Estimated by a model fitted to DFT

rutile TiO2 (P42/mnm), interstitial Na next to interstitial vanadium (V, which isn't a vacancy) by surrogate HSE06 (remark: shallow levels aren't counted) => E<sub>c</sub> − ε(2+/1+) 0.38 eV
4H-SiC (P63mc), In substituting for Si as a nearest neighbour of the Si monovacancy by ML-HSE06 (remark: shallow levels aren't counted) => transition level below conduction band (-2/-3) 0.47 eV
monoclinic HfO2, complex of substitutional Al on the Hf site and a single O interstitial at nearest-neighbour separation by ML-estimated HSE06 (remark: shallow levels aren't counted) => depth of the 0/-1 level below the CBM 4.21 eV
orthorhombic Si2N2O, Ta substituting for Si with one Cu atom in an interstitial position as its nearest neighbour by ML-predicted HSE06 (remark: shallow levels aren't counted) => energy of the +3/+2 transition below the conduction band bottom 6.56 eV
Si, substitutional Al dopant complexed with the vanadium interstitial by ML-predicted HSE06 hybrid DFT (remark: shallow levels aren't counted) => (1+/0) level's depth below the conduction band minimum 0.26 eV
alpha-quartz SiO2 (P3221), P on Si's site next to interstitial C by ML-estimated HSE06 (remark: shallow levels aren't counted) => +1/0 thermodynamic level below the CBM 3.78 eV
β-Si3N4 (P63/m), Sn occupying one Si site adjacent to one Si atom in an interstitial position by ML-predicted HSE06 (remark: shallow levels aren't counted) => charge transition level (+2/0) below the conduction band minimum 3.55 eV
alpha-Al2O3, K_Al-N_O complex by surrogate HSE06 (remark: shallow levels aren't counted) => transition level below conduction band (-2/-3) 3.31 eV